Surrogate-model predictions

trigonal MgO2H2 (0001) on a rhombohedral La4Ti3O12 (01-12) substrate by ML-estimated r2SCAN+rVV10 => interfacial work of separation 0.99 J m-2
pyrite-type PdSb2 (100) on a cubic Li2AgSb (100) substrate by ML-estimated r2SCAN+rVV10 (remark: this method failed a lab check: work of separation) => interfacial work of separation 1.03 J m-2